Surrogate-model predictions

Compound  Method  Remark  Result
Cmcm AgCuS(010) on P4/nmm PrOI(001)  estimated r2SCAN+rVV10  -  work per unit area to separate the interface into two free surfaces 0.29 J m⁻²
CdCl2 (0001)/RuSb2 (010) interface  estimated r2SCAN+rVV10  -  work per unit area to separate the interface into two free surfaces 0.26 J m⁻²
Co (0001)–ZnGa2O4 (001) interface  estimated r2SCAN+rVV10  this method failed a lab check: a work of adhesion's change between two substrates  reversible work per unit area to separate the interface into two free surfaces 1.41 J m⁻²
NiSb2 (010)/Cu2CdSnS4 (001) interface  estimated r2SCAN+rVV10  this method failed a lab check: work of separation  work per unit area to separate the interface into two free surfaces 0.58 J m⁻²
Fe (110)/CoGa (110) interface  estimated r2SCAN+rVV10  -  work per unit area to separate the interface into two free surfaces 4.71 J m⁻²
Pm-3m BaMoO3(100) on P63/mmc MnAs(10-10)  estimated r2SCAN+rVV10  -  work per unit area to separate the interface into two free surfaces 1.09 J m⁻²
Hf (0001)–Mo5Si3 (101) interface  estimated r2SCAN+rVV10  this method has passed no lab check, and failed one on pairs that react  reversible work per unit area to separate the interface into two free surfaces 4.48 J m⁻²
Ta4N5 (001)/Ti3AlC (100) interface  estimated r2SCAN+rVV10  -  work per unit area to separate the interface into two free surfaces 3.5 J m⁻²
TlI (111)/MgB4 (001) interface  estimated r2SCAN+rVV10  -  work per unit area to separate the interface into two free surfaces 0.76 J m⁻²
TmIn3 (100)/NdPt2 (110) interface  estimated r2SCAN+rVV10  -  work per unit area to separate the interface into two free surfaces 2.91 J m⁻²
Fm-3m ScB12(111) on Fm-3m ZrB12(111)  estimated r2SCAN+rVV10  -  work per unit area to separate the interface into two free surfaces 6.41 J m⁻²
Y5Ge3 (10-10)/KSnAs (10-10) interface  estimated r2SCAN+rVV10  this method failed a lab check: work of separation  work per unit area to separate the interface into two free surfaces 1.65 J m⁻²
ZrTe (10-10)/LaSn3 (110) interface  estimated r2SCAN+rVV10  -  work per unit area to separate the interface into two free surfaces 0.8 J m⁻²
VIr3 (110)/Rh (100) interface  estimated r2SCAN+rVV10  -  work per unit area to separate the interface into two free surfaces 5.75 J m⁻²
BiCuS2 (001)/CsH (100) interface  estimated r2SCAN+rVV10  -  work per unit area to separate the interface into two free surfaces 0.39 J m⁻²
Sc5Ge3 (10-10)/CaCN2 (11-20) interface  estimated r2SCAN+rVV10  this method failed a lab check: work of separation  work per unit area to separate the interface into two free surfaces 1.18 J m⁻²
CuAu (001)/LaRh2 (100) interface  estimated r2SCAN+rVV10  -  work per unit area to separate the interface into two free surfaces 3.27 J m⁻²
Na (110)–Re-ended ReB2 (0001) interface  estimated r2SCAN+rVV10  this method has passed no lab check, and failed one on pairs that react  reversible work per unit area to separate the interface into two free surfaces 1.47 J m⁻²
Im-3m Ir3Ge7(100) on Fd-3m Ge(100)  estimated r2SCAN+rVV10  this method failed a lab check: work of separation  work per unit area to separate the interface into two free surfaces 2.02 J m⁻²
WP2 (010)/CuS (0001) interface  estimated r2SCAN+rVV10  -  work per unit area to separate the interface into two free surfaces 1.22 J m⁻²
Cmcm ScSi(001) on Pnma Ca2GeO4(010)  estimated r2SCAN+rVV10  this method failed a lab check: work of separation  work per unit area to separate the interface into two free surfaces 1.44 J m⁻²
Si (100)/KF (100) interface  estimated r2SCAN+rVV10  -  work per unit area to separate the interface into two free surfaces 0.35 J m⁻²
Ga (010)–La-ended La2SiO5 (010) interface  estimated r2SCAN+rVV10  this method failed a lab check: a work of adhesion's change between two substrates  reversible work per unit area to separate the interface into two free surfaces 0.97 J m⁻²
Nb2GaC (0001)/ilmenite-type CaSnO3 (0001) interface  estimated r2SCAN+rVV10  this method failed a lab check: work of separation  work per unit area to separate the interface into two free surfaces 2.1 J m⁻²